Estimates, from a fitted model

For each compound: ML-estimated band gap [eV]; ML-estimated Debye temperature [kelvin]
KV<sub>3</sub>Te<sub>2</sub>O<sub>12</sub>: 2.56 326
Cs<sub>6</sub>NaW<sub>3</sub>I<sub>18</sub>Cl: 0.94 100
Dy4Se3O4: 1.81 275
Fm-3m Sn<sub>0.7</sub>Cd<sub>0.3</sub>Se: 0.62 203
I4/mmm Fe<sub>2</sub>O<sub>6</sub>Ba<sub>3</sub>: 2.30 352
NaEuSnS4: 1.65 211
BaEr6Al2Te4S9: 2.15 234
Hg<sub>0.98</sub>Cd<sub>0.02</sub>Cl: 3.41 117
GaCrSb<sub>2</sub>Se<sub>4</sub>Cl<sub>4</sub>: 1.54 181
Cr3TeBO9: 2.49 588
Ag<sub>2</sub>HgF<sub>4</sub>: 3.05 144
Ba<sub>0.97</sub>Zn<sub>0.03</sub>GdAuS<sub>3</sub>: 2.41 220
Ca<sub>2</sub>LaSbO<sub>6</sub>: 4.11 471
K<sub>0.85</sub>Na<sub>0.15</sub>InSe<sub>2</sub>O<sub>6</sub>: 4.68 284
PrYO<sub>3</sub>: 5.32 442
Li<sub>2</sub>Ga<sub>2</sub>SiSe<sub>6</sub>: 3.11 245